an ML model of the study of adsorption in HSE06+D4 (starting from r²SCAN's structures) predicts that a pyrite-type PdAs₂(110) slab has an energy of adsorption of hydrogen from D4-corrected HSE06 of -0.25 eV.